Neural-network predictions for materials that may not exist (not simulated directly).

compound & space group & system & method & remark & result \\
\hline
NiYSb & F$\bar{4}$3m, cubic & tin on the antimony site, optimal growth conditions for forming the defect & ML-r2SCAN with HSE06 band edges & further charges may be stable & formation energy with the Fermi level at midgap -0.2 eV \\
InS & R3m & Br on S's site, in the growth that favours it most & ML-r2SCAN+rVV10 with HSE06 band edges & further charges may be stable & formation energy with the Fermi level at midgap 0.5 eV \\
In3AlSb4 & P-43m & Cd on In's site, in the growth that favours it most & ML-r2SCAN+rVV10 with HSE06 band edges & further charges may be stable & formation energy with the Fermi level at midgap 0.1 eV \\
ordered Hf$_{0.5}$Ti$_{0.5}$O$_2$ & P2$_1$2$_1$2, orthorhombic & interstitial hydrogen & an ML model of the study of a defect (r2SCAN, against HSE06's band edges, with one trapped carrier's self-interaction removed) & further charges may be stable & mid-gap defect formation energy in the most favourable chemical-potential limit -0.2 eV \\